# Neural-network predictions for known or invented materials (not simulated directly)

[ML-r2SCAN+U shifted to the HSE06 gap] SrCeVO2Br2 [I4mm]: ordinary index no at 589 nm (E ⊥ c) = 2.02
[ML-r2SCAN+U shifted to the HSE06 gap] Ca6VI8 [I4/mmm]: ordinary index no at 589 nm (E ⊥ c) = 2.05